* Cu5SrSe3 (space group Cmcm): ML-DFT (r2SCAN) unscreened plasma frequency 2.2 eV
* Cr3Hg5SO10 (space group P1), (100) surface: ML-DFT (r2SCAN) surface energy 0.3 J/m²